Surrogate-model predictions

fcc Al(100) on hexagonal LaSeF(101̄2)
functional: surrogate r2SCAN+rVV10
remark: this method failed a lab check: work of separation
W_sep: 0.84 J/m²

cubic CdS(100) on defect chalcopyrite ZnAl₂Te₄(100)
functional: surrogate r2SCAN+rVV10
W_sep: 1.6 J/m²

orthorhombic Zr₃AlN(001) on cubic Mo₃Si(111)
functional: surrogate r2SCAN+rVV10
W_sep: 4.02 J/m²

fcc Pt(111) on trigonal Cs₂PtC₂(112̄0)
functional: surrogate r2SCAN+rVV10
remark: this method failed a lab check: work of separation
W_sep: 1.46 J/m²

orthorhombic CaAg(111) on orthorhombic InS(100)
functional: surrogate r2SCAN+rVV10
remark: this method failed a lab check: work of separation
W_sep: 1.54 J/m²

tetragonal TiAl(001) on monoclinic InGa₃N₄(010) [wurtzite (11-20)]
functional: surrogate r2SCAN+rVV10
remark: this method failed a lab check: work of separation
W_sep: 3.9 J/m²

tetragonal ZnGeAs₂(110) on tetragonal ZnSnP₂(110)
functional: surrogate r2SCAN+rVV10
W_sep: 1.81 J/m²

Pm-3m NbO(100) on Fm-3m Ac(111)
functional: surrogate r2SCAN+rVV10
W_sep: 1.87 J/m²

hexagonal Zr(101̄1) on cubic LiZn(100)
functional: surrogate r2SCAN+rVV10
W_sep: 2.38 J/m²

cubic CoSi₂(110) on fcc Cu(110)
functional: surrogate r2SCAN+rVV10
W_sep: 3.06 J/m²

zinc-blende AlSb(110) on monoclinic Cu₂SnS₃(010)
functional: surrogate r2SCAN+rVV10
W_sep: 1 J/m²

cubic InP(111)B on zinc-blende AlSb(111)A
functional: surrogate r2SCAN+rVV10
W_sep: 2.26 J/m²